Rough figures, taken from calculations and perturbed at random.

When C on O's site next to La on Zr's site in HfZrO4 (Pc, an ordered alloy) is treated with approximate r²SCAN, the lowest energy found at a separation of 4.17 Å relative to the nearest-neighbor pair (charge state -3) is -0.75 eV.
What does approximate r²SCAN give for the lowest energy found at a separation of 4.54 Å relative to the nearest-neighbor pair (charge state +3) of an Al_{Ga}-V_{N} pair in gallium nitride? 0.02 eV.
The table lists the approximate r²SCAN lowest energy found at a separation of 3.57 Å relative to the nearest-neighbor pair (charge state -2) for Be on Ga's site next to N on O's site in beta-Ga2O3 (C2/m) as -0.50 eV.
For the lowest energy found at a separation of 3.73 Å relative to the nearest-neighbor pair (charge state +2) of Ti on Hf's site next to a vacancy of O in monoclinic HfO2 (P21/c), approximate r²SCAN yields 0.50 eV.
For a Ga_{In}-Mo_{In} pair in bixbyite indium oxide, the approximate r²SCAN lowest energy found at a separation of 5.13 Å relative to the nearest-neighbor pair (charge state +3) is 0.30 eV.
The approximate r²SCAN number for the lowest energy found at a separation of 5.91 Å relative to the nearest-neighbor pair (charge state -2) of a Si_{In}-V_{In} pair in indium phosphide (remark: Si_In–v_In can rearrange into a lower defect) is about 0.5 eV.
